{"compound": "single-layer WSSe (Se side down) supported on Ti3C2Cl2", "method": "ML-r2SCAN+rVV10", "energy per unit area to separate the interface into unrelaxed slabs [J m-2]": 0.3}
{"compound": "tetragonal Pt6GaAs", "space_group": "P4/mmm, tetragonal", "method": "ML-r2SCAN, from the Fermi surface", "mean intraband plasma frequency [eV]": 2.5}
{"compound": "junction between β-In0.5Ga1.5O3 and β-Al0.25Ga1.75O3 on β-Ga2O3(010)", "method": "an ML model of a dielectric-dependent hybrid + SOC", "remark": "this method failed a lab check", "ΔEv (first layer relative to the second layer) [eV]": 0.0}
{"compound": "lanthanum silicon tantalum oxide glass (La0.48Si0.42Ta0.1O1.81)", "method": "ML-r2SCAN", "remark": "a learned potential made the glass", "formation energy E_f [eV per atom]": -3.4}
{"compound": "orthorhombic Ca5Ga6O14(110) slab", "space_group": "Cmc21, orthorhombic", "method": "an ML model of the study of adsorption in HSE06 (starting from r2SCAN's structures)", "adsorption energy E_ads of H2O calculated with the HSE06 hybrid functional [eV]": -1.0}
{"compound": "orthorhombic AlCr6GaO12", "space_group": "Pna21, orthorhombic", "method": "ML-r2SCAN+U", "B0 [GPa]": 216}
{"compound": "P63/mmc Ti(0001) on P6422 TaSi2(10-11)", "method": "ML-r2SCAN+rVV10", "remark": "this method failed a lab check", "W_sep [J m-2]": 4.4}
{"compound": "cubic La2ZnAgPb2", "space_group": "Fm-3m, cubic", "method": "ML-r2SCAN", "predicted energy band gap [eV]": 0.0}